Estimates from a network trained on simulations (not first-principles results):

Within ML-r2SCAN, Ta3Ga5Tb2Sr6O24 (#166) is found to have an electron effective mass along [001] of 1.52 m₀. Zn2Pt3Mg (#10) was studied in ML-r2SCAN, where its crystal binding energy relative to isolated atoms equals 4.34 eV per atom. Within ML-r2SCAN, Sn3PbO5 (#4) is found to have a highest thickness coupling coefficient k_t² of 1.86 %. Ca2SiF8 (C2/m) (at 300 K) was studied in ML-r2SCAN, where its heat-carrier mean free path (median) equals 11.8 nm. Within ML-r2SCAN+rVV10, the cesium tetrabromogallate (11-20) surface (#161) is found to have an estimated E_g(surface) of 4.17 eV. α-W (100)/tetragonal Sr3Ti2O7 (001) was studied in ML-r2SCAN+rVV10, where its interfacial dipole energy equals 3.14 eV. ZrHo4TbClO9 (#166) was studied in ML-r2SCAN + SOC (remark: 4f levels left out), where its r2SCAN band gap with spin-orbit coupling equals 4.18 eV. a film of C-type Gd2O3 (110) on ZrO2 (100) (P4_2/mnm) was studied in ML-r2SCAN+rVV10 with HSE06 band edges (remark: 4f levels left out), where its barrier height for electrons going from ZrO2 to Gd2O3 equals 0.63 eV. CdTl2GeTe4 (#121) was studied in ML-r2SCAN+rVV10, where its energy of zero-point lattice vibrations equals 16.4 meV per atom. Ba2Sr2Al2SiPt7 (Fmm2) was studied in ML-r2SCAN, where its Debye temperature equals 214 K. Within ML-r2SCAN+rVV10, Pb3GeS4 (#6) is found to have a vibrational Helmholtz free energy at 100 K of 17.2 meV per atom. Cs2U2SiO8F2 (Cm) was studied in ML-r2SCAN shifted to the HSE06 gap, where its static index of refraction (electronic only) equals 1.74.